Surrogate-model predictions

With estimated HSE06, we obtain for copper on the gallium site next to a carbon atom at an interstitial site in zinc-blende GaAs in F-43m (remark: shallow levels aren't counted) a ε(-1/-2) above the valence band maximum of 0.96 eV. Calculations on interstitial copper beside tin substituting for aluminum in rhombohedral perovskite LaAlO3 with ML-predicted HSE06 (remark: shallow levels aren't counted) yield a transition level above valence band (+4/+3) of 0.34 eV. With ML-predicted HSE06, we obtain for a Cu_i interstitial beside a Ni atom occupying a Mg site in MgO in Fm-3m (remark: shallow levels aren't counted) a (+1/0) level measured from the valence band maximum of 4.5 eV. Calculations on Ba in place of one W atom paired with N on the Se site in bulk 2H-WSe2 with ML-predicted HSE06 (remark: shallow levels aren't counted) yield a 0/-1 level, VBM-referenced of 0.5 eV. With estimated HSE06, we obtain for the Pd_Si-Li_i pair in diamond cubic Si (remark: shallow levels aren't counted) a thermodynamic charge transition level (0/-1) from the valence band of 0.92 eV. With ML-estimated HSE06, we obtain for substitutional S on the O sublattice next to a W_Zr substitution in Hf0.5Zr0.5O2 in hafnia's polar orthorhombic form, with Hf and Zr in alternate (001) planes (remark: shallow levels aren't counted) a thermodynamic charge transition level (+8/+6) from the valence band of 0.78 eV. With ML-HSE06, we obtain for a complex of substitutional B on the In site and In on the P sublattice at nearest-neighbour separation in zinc-blende InP in F-43m (remark: shallow levels aren't counted) a thermodynamic +2/+1 level above the valence band of 0.19 eV. Calculations on W on Hf's site next to interstitial Mn in monoclinic HfO2 with estimated HSE06 (remark: shallow levels aren't counted) yield a thermodynamic 0/-1 level above the valence band of 4.28 eV. Calculations on the Mg_C-Zn_C complex in 4H-SiC with ML-HSE06 (remark: shallow levels aren't counted) yield a -1/-2 thermodynamic level (from VBM) of 2.08 eV. With surrogate HSE06, we obtain for a La_Ti substitution beside germanium replacing a strontium atom in tetragonal SrTiO3 (remark: shallow levels aren't counted) a (+2/+1) level measured from the valence band maximum of 0.61 eV. With estimated HSE06, we obtain for Ba at a Ga site paired with Zn on the Ga site in wurtzite GaN (remark: shallow levels aren't counted) a +1/0 level relative to the VBM of 0.26 eV. With ML-estimated HSE06, we obtain for a nearest-neighbor pair of a Li atom at an interstitial site and a V_O vacancy in bixbyite In2O3 (remark: shallow levels aren't counted) a thermodynamic +2/+1 level above the valence band of 2.27 eV. Calculations on a vacancy on the O site paired with a Cr interstitial in monoclinic Ga2O3 with estimated HSE06 (remark: shallow levels aren't counted) yield a ε(+5/+4) above the valence band maximum of 0.84 eV. With ML-estimated HSE06, we obtain for the Na_Si-P_Si pair in α-quartz SiO2 (remark: shallow levels aren't counted) a ε(+1/0) − E_V of 1.28 eV. With estimated HSE06, we obtain for Sn on the Zr sublattice immediately neighbouring one Al atom in place of a host Si atom in ZrSiO4 in I41/amd (remark: shallow levels aren't counted) a transition level above valence band (0/-1) of 0.68 eV. Calculations on a nearest-neighbor pair of interstitial Ni and Si on the Al site in zinc-blende AlAs with estimated HSE06 (remark: shallow levels aren't counted) yield a transition level above valence band (+1/-1) of 2.07 eV. With ML-HSE06, we obtain for a single Y atom replacing Ca next to In at a site normally held by Ca in alpha-CaF2 (remark: shallow levels aren't counted) a transition level above valence band (+2/0) of 7.2 eV. With ML-estimated HSE06, we obtain for N on the O sublattice next to the Nb_Si substitutional defect in hafnon (HfSiO4) (remark: shallow levels aren't counted) a ε(0/-1) referenced to the valence band edge of 5.48 eV. With surrogate HSE06, we obtain for the first-neighbour pair formed by a single O atom replacing Sn and an extra Cu atom between lattice sites in rutile SnO2 (remark: shallow levels aren't counted) a ε(0/-1) above the valence band maximum of 2.52 eV. Calculations on substitutional zirconium on the scandium sublattice beside molybdenum on the scandium site in bixbyite Sc2O3 with ML-predicted HSE06 (remark: shallow levels aren't counted) yield a thermodynamic +1/0 level above the valence band of 4.7 eV. With ML-predicted HSE06, we obtain for Zn on Ge's site next to a vacancy of Ge in diamond-cubic Ge in Fd-3m (remark: shallow levels aren't counted) a transition level above valence band (-1/-2) of 0.29 eV. With surrogate HSE06, we obtain for the Te_C substitutional defect adjacent to substitutional Be on the C site in cubic diamond (C) (remark: shallow levels aren't counted) a (+2/+1) level measured from the valence band maximum of 0.65 eV. With surrogate HSE06, we obtain for Sn on Zn's site next to interstitial Zn in zinc-blende ZnSe (remark: shallow levels aren't counted) a transition level above valence band (+4/+2) of 0.53 eV. With ML-estimated HSE06, we obtain for the Be_Si-Fe_i pair in zinc-blende SiGe (an ordered alloy) (remark: shallow levels aren't counted) a ε(0/-1) above the valence band maximum of 0.18 eV. With surrogate HSE06, we obtain for substitutional S on the O site paired with P at a site normally held by Zn at nearest-neighbour distance in crystalline InGaZnO4, with Ga and Zn ordered in rows (remark: shallow levels aren't counted) a transition level above valence band (+5/+3) of 0.41 eV. Calculations on Zn on Si's site next to interstitial Li in beta-Si3N4 with estimated HSE06 (remark: shallow levels aren't counted) yield a location of ε(+1/0) above the valence band edge of 0.06 eV. Calculations on the Ta_Al substitutional defect next to substitutional Ca on the Al site in sapphire (Al2O3) with estimated HSE06 (remark: shallow levels aren't counted) yield a 0/-1 thermodynamic level (from VBM) of 6.32 eV. Calculations on the Cl_N-C_i pair in wurtzite AlN with surrogate HSE06 (remark: shallow levels aren't counted) yield a transition level above valence band (+2/+1) of 2.08 eV. Calculations on Cl on O's site next to interstitial Mn in monoclinic ZrO2 with estimated HSE06 (remark: shallow levels aren't counted) yield an energy of the +2/+1 transition above the valence band top of 3.28 eV. With ML-HSE06, we obtain for the Ag_Zn substitutional defect as a nearest neighbour of an empty Zn lattice site in wurtzite ZnO (remark: shallow levels aren't counted) a ε(0/-1) − E_V of 0.87 eV. Calculations on Li on Cd's site next to a vacancy of Cd in zinc-blende CdTe in F-43m with ML-estimated HSE06 (remark: shallow levels aren't counted) yield a 0/-1 ionization level above the VBM of 0.1 eV. With ML-HSE06, we obtain for an extra, interstitial copper atom next to a N_i interstitial in fluorite CeO2 (remark: shallow levels aren't counted) a transition level above valence band (+6/+5) of 0.43 eV.